NbFeO2 (#194)
functional: ML-r2SCAN
wavelength of the dip in R(λ): 543 nm

Sr6Mg2Al3InBi6 (Cmm2)
functional: ML-r2SCAN
wavelength of the dip in R(λ): 578 nm